Machine-learning estimates, not calculations

1. monoclinic hafnium(IV) oxide in P2₁/c, substitutional niobium impurity at the hafnium site neighboring a substitutional tungsten impurity at the hafnium site: ML-predicted DFT-HSE06 (remark: shallow levels aren't counted) transition level above valence band (+1/0) 3.75 eV
2. monoclinic zirconium(IV) oxide in P2₁/c, substitutional titanium impurity at the zirconium site neighboring a substitutional titanium impurity at the zirconium site: ML-DFT-HSE06 binding energy (positive if they attract) (between neutral defects) 0.11 eV
3. theta-aluminum(III) oxide, substitutional nickel impurity at the aluminum site neighboring a substitutional sulfur impurity at the oxygen site: estimated DFT-HSE06 (remark: shallow levels aren't counted) transition level below conduction band (0/-1) 4.23 eV
4. 4H-carborundum in P6₃mc, substitutional bromine impurity at the carbon site neighboring a substitutional phosphorus impurity at the carbon site: ML-predicted DFT-HSE06 binding energy (positive if they attract) (Br_C(+2) + P_C(+1) → Br_C–P_C(+3)) -0.83 eV
5. hexagonal gallium mononitride, substitutional oxygen impurity at the nitrogen site neighboring a substitutional tungsten impurity at the gallium site: ML-predicted DFT-HSE06 (remark: shallow levels aren't counted) transition level above valence band (+1/0) 2.96 eV
6. wurtzite AlN in P63mc, interstitial H next to interstitial Ni: ML-predicted DFT-HSE06 binding energy (positive if they attract) (H_i(+1) + Ni_i(0) → H_i–Ni_i(+1)) 0.71 eV